Estimates from a network trained on simulations.

Crystal	Space group	Functional	Direct-transition absorption onset at α = 1 × 10⁴ cm⁻¹ [eV]
BiInSn2Se5	Cmc21	ML-r2SCAN shifted to the HSE06 gap + SOC	1.12
Ba2La2Rh4O11	Cc, no. 9	ML-r2SCAN+U shifted to the HSE06 gap	2.02
HfS4Cl6	P-1, no. 2	ML-r2SCAN+rVV10 shifted to the HSE06 gap	3.30
YBiNb2O8	I-4m2, no. 119	ML-r2SCAN shifted to the HSE06 gap	4.85
BaMn3S4	Cmc21, no. 36	ML-r2SCAN shifted to the HSE06 gap	3.10
MgZr7Co8Sb7O44	C2221, no. 20	ML-r2SCAN+U shifted to the HSE06 gap	2.49
CaMg2SnO4	I-42m	ML-r2SCAN+rVV10 shifted to the HSE06 gap	2.83
Cs2Sr2AlBiPdSe7	P21, no. 4	ML-r2SCAN+rVV10 shifted to the HSE06 gap	2.21
Ca(SCN)2	C2/c	ML-r2SCAN shifted to the HSE06 gap	4.83
SrPtSe2O7	Pnma, no. 62	ML-r2SCAN shifted to the HSE06 gap	3.85
SbF5	I4/m, no. 87	ML-r2SCAN+rVV10 shifted to the HSE06 gap	6.50
BaGeWO6	P312, no. 149	ML-r2SCAN shifted to the HSE06 gap	4.42